At the ML-r2SCAN+rVV10 and r2SCAN level, As4Be5Sr (P-3m1) shows an IIR of the strongest band of 2533 km/mol.
According to ML-DFT (r2SCAN), AsIrSe (P213) has an IIR of the strongest band of 252 km/mol.